Machine-learning estimates, not calculations

1. TaP(103) on a VTc(110) substrate: estimated r2SCAN+rVV10 work of separation 4.16 J/m²
2. Fd-3m YNi2(111) on P63/mcm Nb5N6(0001): estimated r2SCAN+rVV10 work of separation 4.47 J/m²
3. Ba2ZnAs2(110) on a CuGaSe2(101) substrate: estimated r2SCAN+rVV10 work of separation 0.82 J/m²
4. CaF2(111) on a Cu3PSe4(010) substrate: estimated r2SCAN+rVV10 work of separation 0.32 J/m²
5. TiN(001) on a BaWO4(101) substrate: estimated r2SCAN+rVV10 (remark: this method failed a lab check: a work of adhesion's change between two substrates) work of separation 0.66 J/m²
6. Pm-3m CoAl(111) on P4mm PbTiO3(100): estimated r2SCAN+rVV10 (remark: this method failed a lab check: work of separation) work of separation 2.21 J/m²
7. NaHF2(01-12) on a BeSiN2(010) substrate: estimated r2SCAN+rVV10 work of separation 1.7 J/m²
8. LaNi2(100) on a TmIn3(100) substrate: estimated r2SCAN+rVV10 work of separation 2.54 J/m²
9. V2AlC(10-10) on an Ag3AsS3(11-20) substrate: estimated r2SCAN+rVV10 (remark: this method failed a lab check: work of separation) work of separation 1.41 J/m²
10. Fm-3m Ir(110) on Fm-3m ZrN(100): estimated r2SCAN+rVV10 work of separation 3.66 J/m²
11. I-42d CdSnP2(101) on F-43m ZnTe(110): estimated r2SCAN+rVV10 work of separation 0.63 J/m²
12. Cr(110) on a HfSiO4(100) substrate: estimated r2SCAN+rVV10 (remark: this method failed a lab check: a work of adhesion's change between two substrates) work of separation 1.3 J/m²
13. ThNi2(0001) on a Ge4As2Te7(0001) substrate: estimated r2SCAN+rVV10 (remark: this method failed a lab check: work of separation) work of separation 2.08 J/m²
14. FeSe2(101) on a BaSnO3(110) substrate: estimated r2SCAN+rVV10 work of separation 1.23 J/m²
15. TmAu(110) on an orthorhombic perovskite BaTiO3(010) substrate: estimated r2SCAN+rVV10 (remark: this method failed a lab check: work of separation) work of separation 1.83 J/m²
16. NiB(111) on a CsS(101) substrate: estimated r2SCAN+rVV10 (remark: this method failed a lab check: work of separation) work of separation 0.44 J/m²